Formula	Symmetry	System	Theory	Result
Mg2Mn2OSe2F2	No. 139	F diffusing interstitially, ion charge: -1, path: the easiest	ML-r²SCAN on a learned potential's paths	migration energy 0.29 eV
Y4Hf3O12	No. 2	-	ML-GW (G0W0 from r²SCAN)	predicted energy band gap 6.83 eV